# Values estimated by a neural network for materials that may not exist

Formula & Symmetry & System & Theory & Remark & Result \\
\hline
BaSi4O9 & P-6c2 & interstitial H, in the growth that favours it most & ML-r2SCAN with HSE06 band edges & further charges may be stable & formation energy with Fermi level in mid gap 1.58 eV \\
NpLaK$_2$S$_4$ & P2/m & K vacancy, at the chemical potential limit most favorable to the defect & ML-r2SCAN+rVV10 with HSE06 band edges & further charges may be stable & formation energy with Fermi level in mid gap 0.20 eV \\
Sn$_3$Ti$_7$O$_{20}$ & Cmmm & In at the Sn position & an ML model of the study of a defect (r2SCAN, against HSE06's band edges) & further charges may be stable & defect's formation energy in mid-gap, under the growth that favours it 0.49 eV \\
AcNaSe$_2$ & R-3m & Ca at the Ac position, at the chemical potential limit most favorable to the defect & ML-r2SCAN+rVV10 with HSE06 band edges & further charges may be stable & formation energy with Fermi level in mid gap -0.06 eV \\
zinc phosphorus trisulfide & C2/m & H in an interstitial position, at the chemical potential limit most favorable to the defect & ML-r2SCAN+rVV10 with HSE06 band edges & further charges may be stable & formation energy with Fermi level in mid gap 1.68 eV \\
Mg$_3$Te$_2$S & Cc & N at the S position, at the chemical potential limit most favorable to the defect & ML-r2SCAN+rVV10 with HSE06 band edges & further charges may be stable & formation energy with Fermi level in mid gap 0.95 eV \\
PaYSr$_2$As$_4$ & P2/m & native As interstitial, at the chemical potential limit most favorable to the defect & ML-r2SCAN+rVV10 with HSE06 band edges & further charges may be stable & formation energy with Fermi level in mid gap 2.07 eV \\
Zn2SeS & I-42d & P on S's site & an ML model of the study of a defect (r2SCAN, against HSE06's band edges) & further charges may be stable & defect's formation energy in mid-gap, under the growth that favours it 0.42 eV \\
tin arsenide & C2/m & Se at the As position, at the chemical potential limit most favorable to the defect & ML-r2SCAN+rVV10 with HSE06 band edges & further charges may be stable & formation energy with Fermi level in mid gap 0.67 eV \\
Y$_2$MoO$_7$ & P6$_3$22 & O vacancy, at the chemical potential limit most favorable to the defect & ML-r2SCAN+rVV10 with HSE06 band edges & further charges may be stable & formation energy with Fermi level in mid gap 0.31 eV \\
CrMg$_4$N$_4$Se & I-4 & Hf at the Mg position, at the chemical potential limit most favorable to the defect & ML-r2SCAN with HSE06 band edges & further charges may be stable & formation energy with Fermi level in mid gap 0.75 eV \\
SrYCuTe3 & R-3 & Te vacancy, in the growth that favours it most & ML-r2SCAN+rVV10 with HSE06 band edges & further charges may be stable & formation energy with Fermi level in mid gap 3.11 eV \\
AlZnAsSe & R3m & Ge at the As position, at the chemical potential limit most favorable to the defect & ML-r2SCAN with HSE06 band edges & further charges may be stable & formation energy with Fermi level in mid gap 0.76 eV \\
Lu$_3$TeO$_9$B & P6$_3$ & native O interstitial, at the chemical potential limit most favorable to the defect & ML-r2SCAN with HSE06 band edges & further charges may be stable & formation energy with Fermi level in mid gap 2.79 eV \\
InAlP2 & I-42d & Sn on In's site, in the growth that favours it most & ML-r2SCAN with HSE06 band edges & further charges may be stable & formation energy with Fermi level in mid gap 0.14 eV \\
MoScN$_3$ & R3c & H in an interstitial position & an ML model of the study of a defect (r2SCAN, against HSE06's band edges) & further charges may be stable & defect's formation energy in mid-gap, under the growth that favours it 0.06 eV \\
RuTiSi$_2$Se$_6$ & R3 & Ti antisite on the Si site, at the chemical potential limit most favorable to the defect & ML-r2SCAN+rVV10 with HSE06 band edges & further charges may be stable & formation energy with Fermi level in mid gap 0.70 eV \\
Al$_2$La$_4$O$_9$ & P2$_1$/c & N at the O position, at the chemical potential limit most favorable to the defect & ML-r2SCAN with HSE06 band edges & further charges may be stable & formation energy with Fermi level in mid gap 1.52 eV \\
AlGaN$_2$ & Pmc2$_1$ & Co at the Ga position, at the chemical potential limit most favorable to the defect & ML-r2SCAN with HSE06 band edges & further charges may be stable & formation energy with Fermi level in mid gap 2.36 eV \\
Gd$_2$Ba$_6$Te$_3$O$_{18}$ & Immm & O vacancy, at the chemical potential limit most favorable to the defect & ML-r2SCAN with HSE06 band edges & further charges may be stable & formation energy with Fermi level in mid gap 1.37 eV \\
TiPt$_3$Na$_4$O$_8$ & C2/m & Ge at the O position, at the chemical potential limit most favorable to the defect & ML-r2SCAN with HSE06 band edges & further charges may be stable & formation energy with Fermi level in mid gap 5.88 eV \\
SnGeO$_4$ & Cmmm & La at the Ge position & an ML model of the study of a defect (r2SCAN, against HSE06's band edges, with one trapped carrier's self-interaction removed) & further charges may be stable & defect's formation energy in mid-gap, under the growth that favours it 4.53 eV \\
BeNi$_2$O$_3$ & P-3m1 & native Ni interstitial, at the chemical potential limit most favorable to the defect & ML-r2SCAN with HSE06 band edges & further charges may be stable & formation energy with Fermi level in mid gap 5.08 eV \\
InP$_2$ & P4$_3$2$_1$2 & P vacancy, at the chemical potential limit most favorable to the defect & ML-r2SCAN with HSE06 band edges & further charges may be stable & formation energy with Fermi level in mid gap 1.71 eV \\